crystal & theory & remark & static dielectric constant \\
\hline
amorphous Si43Ti30Y27 oxide & ML-r2SCAN & a learned potential made the glass & 12.3 \\
melt-quenched amorphous germanium zinc oxide (Zn/(Ge+Zn) = 0.18) & ML-r2SCAN & a learned potential made the glass & 7.26 \\